Learned estimates of DFT results for possibly hypothetical materials (not simulated directly).

According to ML-r2SCAN, KRb2NaGa4F16 [I-4] (remark: without LO-TO splitting) has a highest Γ-point phonon frequency of 593 1/cm.
At the ML-r2SCAN+rVV10 level, monoclinic Zn2HgTeS2 [#9] (remark: without LO-TO splitting) shows a highest Γ-point phonon frequency of 308 1/cm.
According to ML-r2SCAN, Sr2PCl [R-3m] (remark: without LO-TO splitting) has a highest Γ-point phonon frequency of 247 1/cm.
According to ML-r2SCAN+rVV10, monoclinic GeTa2Te4 [#9] (remark: without LO-TO splitting) has a highest Γ-point phonon frequency of 252 1/cm.
According to ML-HSEsol, monoclinic Mg2GeTe3 [#9] (remark: without LO-TO splitting) has a highest Γ-point phonon frequency of 267 1/cm.
At the ML-r2SCAN level, monoclinic SrCa2AlO4F [#14] (remark: without LO-TO splitting) shows a highest Γ-point phonon frequency of 798 1/cm.
At the ML-r2SCAN level, orthorhombic Mg2RuIn [#71] (remark: without LO-TO splitting) shows a highest Γ-point phonon frequency of 305 1/cm.
At the ML-r2SCAN level, orthorhombic NbY2 [#70] (remark: without LO-TO splitting) shows a highest Γ-point phonon frequency of 179 1/cm.
At the ML-r2SCAN level, Ti3AlNb [R-3m] (remark: without LO-TO splitting) shows a highest Γ-point phonon frequency of 328 1/cm.
At the ML-r2SCAN+rVV10 level, tetragonal C10I6Cl6As2Zn [#117] (remark: without LO-TO splitting) shows a highest Γ-point phonon frequency of 1459 1/cm.
At the ML-r2SCAN level, monoclinic Y12Ga3FeO24 [#8] (remark: without LO-TO splitting) shows a highest Γ-point phonon frequency of 686 1/cm.
According to ML-r2SCANh, monoclinic FrRb(ClO4)2 [#11] (remark: without LO-TO splitting) has a highest Γ-point phonon frequency of 1216 1/cm.